compound & method & remark & elastic modulus (E) [GPa] \\
\hline
non-crystalline B-Al-P-Si-O (cation ratio B:Al:P:Si = 48:27:20:5) & ML-r²SCAN+rVV10 & a learned potential made the glass & 49.7 \\
non-crystalline arsenic-antimony-tellurium (15 at.% As, 21 at.% Sb and 64 at.% Te) & ML-r²SCAN+rVV10 & a learned potential made the glass & 20.6 \\